Surrogate-model predictions

crystal & functional & remark & work of separation [J m-2] \\
\hline
rhombohedral Al₂O₃(0001) on a SrMg₂Bi₂(0001) substrate & surrogate r2SCAN+rVV10 & - & 2.04 \\
ZrC(100) on a PrN(100) substrate & surrogate r2SCAN+rVV10 & this method failed a lab check: work of separation & 1.26 \\
CuBSe₂(110) on a CuGaO₂(011̄2) substrate & surrogate r2SCAN+rVV10 & - & 0.46 \\
Nb(111) on an AlB2-type YSi₂(112̄0) substrate & surrogate r2SCAN+rVV10 & - & 3.11 \\
Fm-3m Ir2P(100) on Fd-3m Ti2C(100) & surrogate r2SCAN+rVV10 & - & 5.18 \\
Nb₅N₆(0001) on a VRh₃(100) substrate & surrogate r2SCAN+rVV10 & - & 2.73 \\
Ce(111) on top of B-terminated Mo₂B(001) (CuAl2 structure) & surrogate r2SCAN+rVV10 & this method has passed no lab check, and failed one on pairs that react & 3.45 \\
PtP₂(110) on an ilmenite-type CaSnO₃(101̄4) substrate & surrogate r2SCAN+rVV10 & - & 1.48 \\
V₃S(110) on a Nb₆C₅(110) substrate & surrogate r2SCAN+rVV10 & - & 3.75 \\
ferroelectric orthorhombic ZrO₂(100) on an Y₂Ti₂O₇(100) substrate & surrogate r2SCAN+rVV10 & - & 1.72 \\
SnNb₂O₆(001) on a LiNbO₃(112̄0) substrate & surrogate r2SCAN+rVV10 & - & 1.38 \\
HfC(100) on a V₂AlC(0001) substrate & surrogate r2SCAN+rVV10 & - & 3.94 \\
Bi₂O₃(010) on a FeP₂(001) substrate & surrogate r2SCAN+rVV10 & - & 0.86 \\
TiB₂(101̄1) on an YGa₂(0001) substrate & surrogate r2SCAN+rVV10 & - & 2.7 \\
P-3m1 Pr2O3(0001) on Fm-3m CaO(100) & surrogate r2SCAN+rVV10 & - & 0.98 \\
I4/mmm TiAl3(101) on P42/mnm TiO2(100) & surrogate r2SCAN+rVV10 & this method failed a lab check: work of separation & 2.39 \\
Bi₄Te₃(101̄4) on a RbNdSe₂(0001) substrate & surrogate r2SCAN+rVV10 & - & 0.4 \\
BiO₂(100) on a K₂SO₄(100) substrate & surrogate r2SCAN+rVV10 & - & 0.69 \\
MgCu₂(111) on a MgB₄(100) substrate & surrogate r2SCAN+rVV10 & this method failed a lab check: work of separation & 2.09 \\
VTc(110) on a B₁₃C₂(011̄2) substrate & surrogate r2SCAN+rVV10 & - & 4.58 \\
Pnma NiGe(001) on I4/mmm BaO2(110) & surrogate r2SCAN+rVV10 & this method failed a lab check: work of separation & 0.73 \\
CuS(0001) on a V(110) substrate & surrogate r2SCAN+rVV10 & - & 4.92 \\
Pt₂Si(101) on a NdNbO₄(010) substrate & surrogate r2SCAN+rVV10 & this method failed a lab check: work of separation & 0.75 \\
P-31m Ta2N(10-10) on P63/mmc Hf(10-10) & surrogate r2SCAN+rVV10 & - & 4.27 \\